Properties predicted by machine learning for real and hypothetical materials:

According to ML-r2SCAN+rVV10, the neutral arsenic vacancy in CrAsSe₃ [Pnma] (in the arsenic-rich limit) has an energy of formation of 1.59 eV.
According to ML-DFT (r2SCAN), amorphous Si85Ti9Mg6 oxide (remark: a learned potential made the glass) has an estimated Eg including tail states of 3.36 eV.
According to ML-r2SCAN+rVV10, melt-quenched amorphous Sn₀.₅₂Ti₀.₃₉Mg₀.₀₉O₁.₉₁ (remark: a learned potential made the glass) has a ρ of 5.40 g/cc.
At the ML-DFT (r2SCAN) level, In₄SiS₄ [P4̄n2] shows a modulus of elasticity in shear of 13.4 GPa.
At the ML-DFT (r2SCAN) level, Ta alloyed with O (T = 550 K) shows a grain boundary segregation free energy of -1.39 eV.
According to ML-DFT (r2SCAN), the Sn₂Cu(110) surface [I4/mmm] has an Ead of H using r²SCAN of 0.16 eV.
According to ML-r2SCAN+rVV10, the MoSi₂(110)/single-layer BiOI junction has a rigid work of separation of 0.59 J/m2.
According to ML-DFT (r2SCAN), melt-quenched amorphous Si₀.₅₆Al₀.₁₉Ti₀.₁₃Zn₀.₁₂O₁.₇₈₅ (remark: a learned potential made the glass) has a static k value of 6.27.